At the ML-r²SCAN+U and HSE06 level, Ni2SnO4 (space group Pnma) shows an ε_s of 10.6.
According to ML-r²SCAN and r²SCAN+rVV10, TlGaAl2S5 (space group Pna21) has an ε_s of 16.0.